Provenance: each value below was estimated by a machine-learned model emulating the named method, and none was calculated or measured. Some random noise has been added.

The relaxed work of adhesion that estimated r2SCAN meta-GGA assigns to an interface holding 13.1 B atoms per square nanometre between Mg(0001) and CaF$_2$(111) (remark: not checked against measurements) is about 0.43 J m⁻².
For reference, the estimated r²SCAN+rVV10 impurity-modified work of separation for a film of Pd(001) on baddeleyite-structured HfO$_2$($\bar{1}$11) with 2.3 atoms of Si per square nanometre at the interface (remark: this method failed a lab check: a work of adhesion's change between two substrates) is about 1.32 J m⁻².
Using estimated r2SCAN meta-GGA, we find that the relaxed separation energy per unit area for CaF$_2$(111) coated with Rh(001), with H at a dose of 5.9e14 cm^-2 at the boundary (remark: not checked against measurements) is about 0.2 J m⁻².
The estimated r²SCAN+rVV10 prediction for the work of separation (relaxed, with the impurity staying on whichever surface gives the lower energy) of a film of Sn(100) on LiTaO$_3$(10$\bar{1}$0) with 4.3 atoms/nm² of H at the interface (remark: this method failed a lab check: a work of adhesion's change between two substrates) is 0.38 J m⁻².
The table lists the estimated r²SCAN+rVV10 separation energy per unit area (after relaxation, impurity kept on the side that minimizes the energy) for the Ir(111)-on-RuB$_2$(110) interface carrying P impurities at 9.1e14 cm⁻² (remark: this method has passed no lab check, and failed one on pairs that react) as 2.2 J m⁻².
The estimated r2SCAN meta-GGA result for the relaxed work of separation of an interface holding Cl at a dose of 1.3e15 cm^-2 between Nb(110) and TiN(001) (remark: not checked against measurements) is about 1.12 J m⁻².
Modelling Nb(110) on NaCl(110) with 4.6e14 atoms/cm² of H where the two meet (remark: this method failed a lab check: a work of adhesion's change between two substrates) with estimated r²SCAN+rVV10, one finds that the work of separation (relaxed, with the impurity staying on whichever surface gives the lower energy) is 0.87 J m⁻².
In estimated r²SCAN+rVV10, the relaxed adhesion energy (work per area to split the interface, minimized over which surface keeps the impurity) associated with the Cu(111)-on-YB$_6$(111) interface carrying O at an areal density of 6.9 nm^-2 (remark: this method has passed no lab check, and failed one on pairs that react) is 1.0 J m⁻².
The short answer is that the estimated r2SCAN meta-GGA work of separation (relaxed separated slabs minus the joined interface, per unit area, with the impurity on its preferred side) for Cu(001)/Mo$_2$N(001) with 13.3 atoms/nm² of F between film and substrate (remark: not checked against measurements) is 1.29 J m⁻².
What does estimated r2SCAN meta-GGA give for the film-substrate work of separation (including relaxation, with the impurity remaining on the surface where it is more stable) of Ta(110) deposited over 3.1 atoms of H per square nanometre on MoN(10$\bar{1}$0) (remark: not checked against measurements)? 3.3 J m⁻².
For reference, the estimated r²SCAN+rVV10 relaxed film-substrate work of separation for TiN(001) on NbB(010) with 6.0 O atoms per square nanometre where the two meet (remark: this method has passed no lab check, and failed one on pairs that react) is 1.91 J m⁻².
For Os(0001) deposited over H at a dose of 2.2e14 cm^-2 on CaF$_2$(111) (remark: not checked against measurements), the relaxed separation work (lower of the values for leaving the impurity on the film or on the substrate) expected from estimated r2SCAN meta-GGA is 0.48 J m⁻².
The separation energy per unit area (after relaxation, impurity kept on the side that minimizes the energy) obtained with estimated r2SCAN meta-GGA for Co(0001) bonded to quartz-structured SiO$_2$(0001) with 4.9 H atoms per square nanometre in between (remark: not checked against measurements) is about 0.31 J m⁻².
For Pd$_2$Si(10$\bar{1}$1) covered first with 1/2 ML of Mn and then with Ag(111) (remark: not checked against measurements), we find the estimated r2SCAN meta-GGA relaxed work of separation (cost per unit area of detaching the film, with the impurity on the more favourable face) to be about 1.9 J m⁻².
At the estimated r²SCAN+rVV10 level, the relaxed separation work for La(111) bonded to B-terminated ZrB$_2$(0001) with S impurities at 5.1e14 cm⁻² in between (remark: this method has passed no lab check, and failed one on pairs that react) is about 3.9 J m⁻².
Estimated r²SCAN+rVV10 | TiN(001) on WB(112) with N at 6.5 atoms per nm² trapped beneath the film (remark: this method has passed no lab check, and failed one on pairs that react) | work of separation (relaxed, with the impurity staying on whichever surface gives the lower energy) | about 1.73 J m⁻²
